# Properties predicted by machine learning for possibly hypothetical materials

We ran an ML model of a dielectric-dependent hybrid + SOC on Ba0.5Pb0.5Hf0.25Sn0.75O3/Sr0.5Pb0.5Sn0.75Ti0.25O3 on Ba0.5Pb0.5SnO3(001) (remark: this method failed a lab check) and found that its hole barrier from the first layer into the second is -0.4 eV.
We ran ML-r2SCAN with HSE06 band edges on the Ga_Zn defect in ZnSnP₂ (#122) (remark: further charges may be stable) and found that its transition level above valence band (+1/0) is 1.6 eV.
We ran ML-r2SCAN+rVV10 on monolayer phosphorene on Sn(100) and found that its unrelaxed work of separation is 0.5 J/m².
When the neutral Va_S defect in Cd₂Ga₄SiP₄S₄ (#81) (in the sulfur-rich limit) is calculated with ML-HSE06, the defect formation energy is 2.8 eV.
We ran ML-r²SCAN on Ba and Si on each other's sites in Ba4SiTe2 (I-42d) (charge: 0) and found that its energy to exchange two nearby atoms is 4.4 eV.
When CsHgAuSe₂ (#67) is calculated with ML-r2SCAN+rVV10, the hole mass is 0.7 m_e.
When Pmn21 Te2SO7(110) on R-3m BaSiF6(10-10) is calculated with ML-r2SCAN+rVV10 with HSE06 band edges, the valence offset (film less substrate) is 2.4 eV.
When the (11-20) surface of Ba3SiO (R-3) is calculated with ML-r2SCAN+rVV10, the work function is 2.0 eV.